Compound & Symmetry & System & Method & Remark & Result \\
\hline
TbZn$_2$SNO$_5$ & P42$_1$2 & - & ML-r2SCAN+rVV10 & - & hole mass 4 m_e \\
β-Al$_x$In$_{1-x}$GaO$_3$ (x = 0.75)/β-Al$_{0.5}$In$_{0.25}$Ga$_{1.25}$O$_3$ heterojunction grown on β-AlGaO$_3$(001) & - & - & an ML model of a dielectric-dependent hybrid + SOC & this method failed a lab check & hole barrier from the first layer into the second -0.1 eV \\
Fm-3m RbH(110) on Pca21 HfO2(100) & - & - & ML-r2SCAN+rVV10 & this method failed a lab check & work of separation 1.1 J/m² \\
Tl(0001) on Li3PO4(110) (lithiophosphate structure) & - & - & ML-r2SCAN+rVV10 with HSE06 band edges & - & electron barrier 4.4 eV \\
Ba$_2$HoAsO$_6$ & Fm-3m & - & ML-DFT-r2SCAN & - & formation energy -2.9 eV per atom \\
AlGaN$_2$ (0001)/Ta$_2$Co interface & - & - & ML-r2SCAN with HSE06 band edges & this method failed a lab check & electron barrier 1.1 eV \\
Ti$_6$Fe$_2$Cd & Immm & - & ML-DFT-r2SCAN & - & formation energy 0.0 eV per atom \\
CuTe2 & Pa-3 & (100) surface & ML-r2SCAN+rVV10 & - & surface energy 0.3 J/m² \\
Sc$_3$In$_5$O$_{12}$ & Ia-3d & (110) facet & ML-DFT-r2SCAN & - & surface energy 1.2 J/m² \\
I41/amd TiO2(101) on R-3m KErS2(0001) & - & - & ML-r2SCAN+rVV10 with HSE06 band edges & 4f levels left out & valence offset (film less substrate) -3.2 eV \\
InGaAs$_2$ (110)/Ta$_2$Si interface & - & - & ML-DFT-r2SCAN & - & interface energy 1.4 J/m² \\
CuSbBr & R-3m & - & ML-DFT-HSE06 & - & predicted band gap 0.7 eV \\
tetragonal Nd$_2$O$_2$Te (103) on tetragonal PbTiO$_3$ (100) & - & - & ML-r2SCAN+rVV10 with HSE06 band edges & 4f levels left out & valence offset (film less substrate) 1.7 eV \\
copper containing dissolved iodine at 450 kelvin & - & - & ML-DFT-r2SCAN & - & free energy of segregation to grain boundaries -1.3 eV \\
InGaP$_2$ (001)/Pd$_5$B$_2$ interface & - & - & ML-r2SCAN with HSE06 band edges & this method failed a lab check & electron barrier 0.9 eV \\
cubic Na$_2$Te (111) grown on trigonal SiO$_2$ (10-11), fit 2 & - & - & ML-r2SCAN+rVV10 & this method failed a lab check & work of separation 1.2 J/m² \\
Sr$_2$PdHfO$_6$ & P2$_1$/c & (010) facet & ML-DFT-r2SCAN & - & ionization potential 5.9 eV \\
Ba4CuN3 & P2/m & - & ML-DFT-r2SCAN & - & formation energy -0.5 eV per atom \\
Na (110) coating on AlF$_3$ (11−20) & - & - & ML-r2SCAN+rVV10 with HSE06 band edges & - & electron barrier 1.5 eV \\
Hf$_4$Zr$_6$Ge$_5$B$_{10}$ & P-6m2 & - & ML-DFT-r2SCAN & - & resistivity at 300 K 19 μΩ cm \\
Rb$_6$CdAs$_4$Br$_6$ & Pa-3 & - & ML-r2SCAN+rVV10 & - & mean electron effective mass 1.6 electron masses \\
HfV$_3$SiGe & P-3 & (0001) facet & ML-DFT-r2SCAN & - & work function 3.9 eV \\
Ba$_2$(O$_2$)F$_6$ & P-1 & - & ML-DFT-r2SCAN & without LO-TO splitting & highest zone-center phonon frequency 1546 cm⁻¹ \\
BaGa2Te4 & I422 & - & ML-r2SCAN+rVV10 & - & mean electron effective mass 0.24 electron masses \\
a-YAlO$_x$ (Y:Al = 72:28) & - & - & ML-r2SCAN+rVV10 & a learned potential made the glass & density 4.7 g/cm³ \\
a-Al–Te–S (4 at.% Al, 70 at.% Te and 26 at.% S) & - & - & ML-r2SCAN+D3 & a learned potential made the glass & formation energy 0.0 eV/atom \\
Zr$_2$Cu$_2$SiP$_7$Au$_5$ & P2$_1$/m & - & ML-DFT-r2SCAN & - & formation energy -0.4 eV per atom \\
amorphous Si68Ta21Al11 oxynitride with 27% N & - & - & ML-DFT-HSE06 & a learned potential made the glass & predicted gap with tail states 3.6 eV \\
Na$_6$TlIn$_2$S$_3$Br$_{13}$ & P-1 & - & ML-DFT-HSE06 & - & electronic permittivity 3.4 \\
CaV2O(P4O13)(P2O7) & C2/m & (110) surface & ML-DFT-r2SCAN & - & ionization potential 8.5 eV \\
Be5Si9As6Pt4 & P1 & - & ML-DFT-r2SCAN & - & hole mass 0.3 m_e \\
ScZrInLa & P4mm & - & ML-DFT-r2SCAN & - & plasma frequency 2.9 eV \\